Surrogate-model predictions for real and hypothetical materials (not simulated directly):

A (201) slab of ScTa3C4 [#65] was studied in ML-r2SCAN, where its workfunction equals 3.49 eV.